Values estimated by a neural network for materials that may not exist:

With ML-DFT-HSE06, we obtain for LuOF (P21/c) an estimated band gap of 6.41 eV.
With ML-r2SCAN+rVV10, we obtain for Rb2LiCrBr3Cl3 (P1) a hole effective mass of 3.8 m₀.